Estimates for ideal, clean interfaces

Compound  Theory  Remark  Result
LaZn(100)/Sr$_2$In$_2$O$_5$(100) interface  estimated r2SCAN+rVV10  this method failed a lab check: work of separation  separation work 3.83 J/m2
MoP(10$\bar{1}$0)/AuSn$_4$(010) interface  estimated r2SCAN+rVV10  -  separation work 1.47 J/m2
ZrW$_2$(111)/Ti$_3$AlC$_2$(0001) interface  estimated r2SCAN+rVV10  -  separation work 5.57 J/m2
BaI$_2$(100)/Ta$_3$I$_7$(001) interface  estimated r2SCAN+rVV10  -  separation work 0.27 J/m2
P63mc Ru7B3(0001) on Fm-3m HfO2(111)  estimated r2SCAN+rVV10  this method failed a lab check: work of separation  separation work 1.94 J/m2
Sr(10$\bar{1}$0)/Re(0001) interface  estimated r2SCAN+rVV10  -  separation work 2.26 J/m2
MgAu(110)/RbTbSe$_2$(10$\bar{1}$1) interface  estimated r2SCAN+rVV10  this method failed a lab check: work of separation  separation work 0.52 J/m2
Ta$_3$AlC$_2$(0001)/hexagonal GaN(10$\bar{1}$0) interface  estimated r2SCAN+rVV10  this method failed a lab check: work of separation  separation work 3.86 J/m2
La(111)/BeO(10$\bar{1}$0) stack  estimated r2SCAN+rVV10  this method failed a lab check: a work of adhesion's change between two substrates  ideal work of separation (W$_{sep}$) 0.85 J/m2
LaS(100)/ScNi$_2$(111) interface  estimated r2SCAN+rVV10  -  separation work 2.26 J/m2
C2/m Ta2Te3(20-1) on P-3m1 Zr5Te6(10-11)  estimated r2SCAN+rVV10  -  separation work 0.34 J/m2
Mo$_3$Si(110)/RbBr(110) interface  estimated r2SCAN+rVV10  this method failed a lab check: work of separation  separation work 0.88 J/m2
Cr$_3$C(010)/La$_2$O$_2$S(0001) interface  estimated r2SCAN+rVV10  this method failed a lab check: work of separation  separation work 2.2 J/m2
Cr$_3$C$_2$(001)/RbN$_3$(001) interface  estimated r2SCAN+rVV10  this method failed a lab check: work of separation  separation work 1.96 J/m2
Nb$_5$Si$_3$(101)/TiAl(101) interface  estimated r2SCAN+rVV10  -  separation work 3.74 J/m2
ZnSnP$_2$(100)/AgCl(100) interface  estimated r2SCAN+rVV10  -  separation work 0.74 J/m2
TiSi$_2$(111) (Fddd)/MgPd(110) interface  estimated r2SCAN+rVV10  -  separation work 2.38 J/m2
ZrTe$_2$(0001)/Ta$_3$N$_5$(001) interface  estimated r2SCAN+rVV10  this method failed a lab check: work of separation  separation work 0.59 J/m2
CaMg$_2$Bi$_2$(0001)/SiO$_2$(101) (P4$_1$2$_1$2) interface  estimated r2SCAN+rVV10  -  separation work 1.89 J/m2
CuAlS$_2$(101)/B$_6$P(01$\bar{1}$2) interface  estimated r2SCAN+rVV10  -  separation work 1.93 J/m2
Cmcm Hf3AlN(021) on I4/m Ti4O5(100)  estimated r2SCAN+rVV10  -  separation work 2.66 J/m2
Ti$_2$InN(0001)/Cr$_3$C(010) interface  estimated r2SCAN+rVV10  -  separation work 5.97 J/m2
Pnma NaMgF3(010) on R-3c Al6Ge5(10-11)  estimated r2SCAN+rVV10  -  separation work 0.61 J/m2
V$_2$C(010)/YbHg(110) interface  estimated r2SCAN+rVV10  -  separation work 2.82 J/m2
AlP(100)/Sb$_2$S$_3$(101) interface  estimated r2SCAN+rVV10  -  separation work 0.87 J/m2
Zn(0001)/Ag$_2$O(100) interface  estimated r2SCAN+rVV10  this method failed a lab check: work of separation  separation work 2.06 J/m2
ScPt(110)/Cu$_3$Al(001) interface  estimated r2SCAN+rVV10  -  separation work 2.68 J/m2
Mo(100)/LuIr$_2$(111) interface  estimated r2SCAN+rVV10  -  separation work 4.81 J/m2
Ba$_2$ZnAs$_2$(110)/Cu$_2$HgSiS$_4$(010) interface  estimated r2SCAN+rVV10  -  separation work 0.7 J/m2
Nb$_5$Te$_4$(110)/Ag$_3$Sn(001) interface  estimated r2SCAN+rVV10  -  separation work 0.85 J/m2
Au(110)/GaAs(111)A interface  estimated r2SCAN+rVV10  this method failed a lab check: work of separation  separation work 1.86 J/m2
In$_6$WO$_{12}$(12$\bar{3}$$\bar{1}$)/ZnF$_2$(110) interface  estimated r2SCAN+rVV10  -  separation work 1.12 J/m2